Estimated by a model fitted to DFT

ML-predicted hybrid DFT (HSE06) predicts that a complex of B on the Si site and Br on the C site in 4H-SiC has a binding energy (positive if they attract) (B_Si(-1) + Br_C(+1) → B_Si–Br_C(0)) of 2.03 eV.

ML-estimated hybrid DFT (HSE06) gives a complex of Br on the O site and Cl on the O site in alpha-Al$_{2}$O$_{3}$ (R-3c) a binding energy (positive if they attract) (Br_O(-1) + Cl_O(-1) → Br_O–Cl_O(-2)) of 0.6 eV.

ML-hybrid DFT (HSE06) predicts that a complex of La on the Hf site and C in an interstitial position in hafnon (HfSiO$_{4}$) has a binding energy (positive if they attract) (La_Hf(-1) + C_i(-1) → La_Hf–C_i(-2)) of 0.08 eV.

surrogate hybrid DFT (HSE06) predicts that a complex of Al on the Hf site and N in an interstitial position in monoclinic HfO$_{2}$ has a binding energy (positive if they attract) (between neutral defects) of 3.05 eV.